Predictions of a model fitted to DFT for known or invented materials:

We ran ML-HSE06 hybrid DFT on BaLaTi$_2$O$_6$ (P4/mmm) and found that its estimated band gap is 0.0 eV.
We ran ML-r²SCAN+rVV10 with HSE06 band edges on a Ba-on-Ge antisite (BaGe) in BaGeS$_3$ (P2$_1$/c) (in the growth that favours it most) (remark: further charges may be stable) and found that its energy of defect formation with the Fermi level at the gap centre is 3.1 eV.
We ran ML-r2SCAN meta-GGA on amorphous Si67Zr22Y11 oxide (remark: a learned potential made the glass) and found that its static dielectric constant is 8.
We ran ML-r²SCAN+rVV10 on the Mo-terminated SrMoO$_3$(001)–Ca(111) interface (remark: this method failed a lab check) and found that its separation work is 2.4 J m⁻².
We ran ML-r2SCAN meta-GGA on the (100) Cs$_4$P$_2$Se$_9$ surface (C2/c) and found that its IP is 4.5 eV.
We ran ML-r²SCAN+rVV10 with HSE06 band edges on the hexagonal MoSe$_2$(0001)/rhombohedral InF$_3$(0001) heterojunction, coincidence cell 2 and found that its valence-band edge of MoSe$_2$ above that of InF$_3$ is 5.0 eV.
We ran ML-r²SCAN+rVV10 with HSE06 band edges on a S-on-Se antisite (SSe) in Ag$_3$TaSe$_2$S$_2$ (Cmm2) (in the growth that favours it most) (remark: further charges may be stable) and found that its energy of defect formation with the Fermi level at the gap centre is 0.1 eV.
When K$_3$RaWO$_3$F$_5$ (P2$_1$) is calculated with ML-r2SCAN meta-GGA, the ε$_s$ is 9.